Machine-learning estimates, not calculations

## 4H-SiC in P63mc, Pd on C's site next to Zn on Si's site
estimated HSE06 results
remark: shallow levels aren't counted
CBM-referenced depth of ε(+2/+1): 2.6 eV

## monoclinic HfO2 in P21/c, Ag_Hf-Ba_Hf complex
ML-predicted HSE06 results
binding energy of the 0 complex: 1.52 eV

## α-Al2O3, Se_O-Cl_i pair
ML-HSE06 results
remark: shallow levels aren't counted
+3/+2 ionization level above the VBM: 1 eV